Machine-learning estimates, not calculations

crystal; functional; remark; work of separation [J/m²]
cubic TiN(100) deposited on orthorhombic Ge2ON2(100); ML-r²SCAN+rVV10; this method failed a lab check: work of separation; 2.5
tetragonal TiH2(101) deposited on rhombohedral MgCN2(01-12); ML-r²SCAN+rVV10; this method failed a lab check: work of separation; 0.92
hexagonal LiPd(10-11) deposited on α-BaCu2Se2(001); ML-r²SCAN+rVV10; this method failed a lab check: work of separation; 2.19
B32 LiGa(100) deposited on cubic Ge(110); ML-r²SCAN+rVV10; this method failed a lab check: work of separation; 1.68
Ti(0001) on B-ended MgB2(0001) (aluminium diboride structure); ML-r²SCAN+rVV10; this method has passed no lab check, and failed one on pairs that react; 8.05
V(110) on a wurtzite-structured AlN(10−10) substrate; ML-r²SCAN+rVV10; this method failed its lab check; 3.11
orthorhombic ZrGe2(021) deposited on hexagonal YGa2(0001); ML-r²SCAN+rVV10; -; 2.63
Na(110) on VSi2(11−21) (C40 structure); ML-r²SCAN+rVV10; this method has passed no lab check, and failed one on pairs that react; 1.07
cubic YH2(110) deposited on tetragonal Cu2ZnGeS4(110); ML-r²SCAN+rVV10; this method failed a lab check: work of separation; 2.52
orthorhombic YAlO3(001) deposited on rhombohedral RbTbSe2(10-14); ML-r²SCAN+rVV10; -; 0.94
orthorhombic PdGe(111) deposited on t-ZrO2(101); ML-r²SCAN+rVV10; this method failed a lab check: work of separation; 0.97
L12 ScRh3(110) deposited on trigonal La2O3(0001); ML-r²SCAN+rVV10; this method failed a lab check: work of separation; 1.5